Compound	Space group	Theory	Minimum Drude plasma frequency over polarization directions [eV]
Li5La3ScCu	Pccm	ML-r2SCAN meta-GGA	1.93